Surrogate-model predictions

| Crystal | Method | Ideal work of separation [J m⁻²] |
|---|---|---|
| Pm-3m TmIn3(100) on Pm-3m Ti3AlN(100) | estimated r2SCAN+rVV10 | 2.5 |
| LaAlO₃(112̄0) [R3̄c] on CdSe(110) [F4̄3m] | estimated r2SCAN+rVV10 | 0.78 |